A fitted model's guesses for materials that may not exist (not calculations):

Formula & Space group & System & Theory & Result \\
\hline
YAlO2Se & Cmc21 & at 300 K & ML-r2SCAN meta-GGA & isotopically pure lattice thermal conductivity 8 W m-1 K-1 \\
cubic Cs$_3$ZnGa$_2$SbP$_4$ & F$\bar{4}$3m, #216 & for T = 300 K & ML-r2SCAN+rVV10 & isotopically pure lattice thermal conductivity 1.4 W m-1 K-1 \\
tetragonal MgY$_2$GeN$_4$ & I$\bar{4}$2m, #121 & temperature: 300 & ML-r2SCAN+rVV10 & lattice contribution to the thermal conductivity at 300 K (directional average, single isotope per element, r2SCAN + BTE) 13 W m-1 K-1 \\
LaInS3 & Pnma & at 300 K & ML-r2SCAN+rVV10 & isotopically pure lattice thermal conductivity 2.1 W m-1 K-1 \\